# ML estimates for real and hypothetical materials (not simulated directly)

crystal; symmetry; theory; hole mass [m_e]
Fr2PoBr6; Fm-3m; ML-r2SCAN+rVV10; 2.20